# Machine-learning estimates for possibly hypothetical materials (not calculations)

Compound, Method, Remark, Young's modulus [GPa]
non-crystalline Al24.6Sr19.3O56.1, ML-r²SCAN+rVV10, a learned potential made the glass, 79